crystal  space group  system  functional  result
In2Ba2Se5  Pna2_1  at 300 K  ML-r2SCAN+rVV10  isotopically pure lattice thermal conductivity 0.72 W/(m K)
Sn2CrF11  Iba2  at 300 K  ML-r2SCAN+U  isotopically pure lattice thermal conductivity 1.91 W/(m K)
Tc2LiNa2RbO6  C2/m  -  ML-r2SCAN  mean lattice thermal conductivity with one isotope of each element at 300 K by the Boltzmann equation in r2SCAN 4.4 W/(m K)
Be3CdSe4  R3m  -  ML-r2SCAN  mean lattice thermal conductivity with one isotope of each element at 300 K by the Boltzmann equation in r2SCAN 12.3 W/(m K)
CaSiNiBi2O8  C2/c  at 300 K  ML-r2SCAN  isotopically pure lattice thermal conductivity 1.87 W/(m K)
AlLiSi2As4  Pna2_1  -  ML-r2SCAN+rVV10  mean lattice thermal conductivity with one isotope of each element at 300 K by the Boltzmann equation in r2SCAN 20.0 W/(m K)
SnN  C2/m  temperature: 300  ML-r2SCAN+rVV10  mean lattice thermal conductivity with one isotope of each element at 300 K by the Boltzmann equation in r2SCAN 23.3 W/(m K)
TaCs3Te4  I-43m  at 300 K  ML-r2SCAN+rVV10  isotopically pure lattice thermal conductivity 0.298 W/(m K)
Al3Sc2GdO9  Cc  temperature: 300  ML-r2SCAN  mean lattice thermal conductivity with one isotope of each element at 300 K by the Boltzmann equation in r2SCAN 4.9 W/(m K)
Zn5Se4S  R3m  at 300 K  ML-r2SCAN+rVV10  isotopically pure lattice thermal conductivity 16.0 W/(m K)
AlRbP2  P2_1  temperature: 300  ML-r2SCAN  mean lattice thermal conductivity with one isotope of each element at 300 K by the Boltzmann equation in r2SCAN 2.52 W/(m K)
Be2ZnS3  P3m1  temperature: 300  ML-r2SCAN+rVV10  mean lattice thermal conductivity with one isotope of each element at 300 K by the Boltzmann equation in r2SCAN 32 W/(m K)
Pd3Co6CrSrF24  P-31m  at 300 K  ML-r2SCAN+U  isotopically pure lattice thermal conductivity 2.64 W/(m K)
Ga3MgP2Se2  P-4m2  -  ML-r2SCAN+rVV10  mean lattice thermal conductivity with one isotope of each element at 300 K by the Boltzmann equation in r2SCAN 15.1 W/(m K)
SnAl4BaTe8  C2/c  -  ML-r2SCAN+rVV10  mean lattice thermal conductivity with one isotope of each element at 300 K by the Boltzmann equation in r2SCAN 0.49 W/(m K)
Nd2Ti3O9  P-3c1  -  ML-r2SCAN  mean lattice thermal conductivity with one isotope of each element at 300 K by the Boltzmann equation in r2SCAN 2.36 W/(m K)
Gd2W3O12 (gadolinium tungstate)  C2/m  at 300 K  ML-r2SCAN  isotopically pure lattice thermal conductivity 1.73 W/(m K)
UBaP2S8  P4_2/mbc  -  ML-r2SCAN+rVV10  mean lattice thermal conductivity with one isotope of each element at 300 K by the Boltzmann equation in r2SCAN 1.58 W/(m K)
RuFe15P64  C2  -  ML-r2SCAN  mean lattice thermal conductivity with one isotope of each element at 300 K by the Boltzmann equation in r2SCAN 24.8 W/(m K)
CaLiCl3  Fddd  -  ML-r2SCAN  mean lattice thermal conductivity with one isotope of each element at 300 K by the Boltzmann equation in r2SCAN 1.17 W/(m K)
Sr2La2O5  Cmce  -  ML-r2SCAN  mean lattice thermal conductivity with one isotope of each element at 300 K by the Boltzmann equation in r2SCAN 2.13 W/(m K)
CuK3S2  R-3c  at 300 K  ML-r2SCAN+rVV10  isotopically pure lattice thermal conductivity 1.87 W/(m K)
NaCdPO4 (sodium cadmium phosphate)  Pnma  at 300 K  ML-r2SCAN  isotopically pure lattice thermal conductivity 2.75 W/(m K)
Y3O2Cl5  Pnma  at 300 K  ML-r2SCAN  isotopically pure lattice thermal conductivity 1.55 W/(m K)
HgAg2In2Al10Se20  Pna2_1  at 300 K  ML-r2SCAN+rVV10  isotopically pure lattice thermal conductivity 0.84 W/(m K)
Ru2Cu2O5  Pmmn  -  ML-r2SCAN  mean lattice thermal conductivity with one isotope of each element at 300 K by the Boltzmann equation in r2SCAN 9.9 W/(m K)
HfMn3Cr2Mo3O20  C2/m  -  ML-r2SCAN+rVV10  mean lattice thermal conductivity with one isotope of each element at 300 K by the Boltzmann equation in r2SCAN 3.01 W/(m K)
GaAl2SrO6  P2_1  at 300 K  ML-r2SCAN+U  isotopically pure lattice thermal conductivity 3.4 W/(m K)
Ga(SH)S  Pca21  -  ML-r2SCAN+rVV10  mean lattice thermal conductivity with one isotope of each element at 300 K by the Boltzmann equation in r2SCAN 4.3 W/(m K)
VNb5O15  P-1  at 300 K  ML-r2SCAN  isotopically pure lattice thermal conductivity 3.6 W/(m K)
Er6Pb4SeS12  Pm  -  ML-r2SCAN+rVV10  mean lattice thermal conductivity with one isotope of each element at 300 K by the Boltzmann equation in r2SCAN 1.19 W/(m K)
Si6Ni9N2O18  P6_3mc  at 300 K  ML-r2SCAN  isotopically pure lattice thermal conductivity 12.0 W/(m K)